To the reader: each result here is what a machine-learned model estimates the named functional would give, not a calculation or measurement. Some random noise has been added.

The table lists the ML-predicted HSE06 pair binding energy for one Pt atom in an interstitial position and Sb occupying one N site side by side in BN (F-43m) (remark: all defects neutral) as about 1.6 eV.
The ML-predicted HSE06 prediction for the pair stabilization energy (energy saved by combining two neutral defects into a neutral complex) of Co on the Ga sublattice in the first coordination shell of the Ni_i defect in β-Ga2O3 is 0.0 eV.
The ML-predicted r2SCAN functional places the interface segregation energy for Bi substituting for Si placed at the EuSi2 (ThSi2 type)-on-Si(110) interface (remark: an idealized interface) at -2.2 eV.
If you need the neutral-state binding energy for zinc-blende ZnTe containing the Sb_Zn substitutional defect and a single Ag interstitial as nearest neighbours, ML-predicted HSE06 gives 0.2 eV.
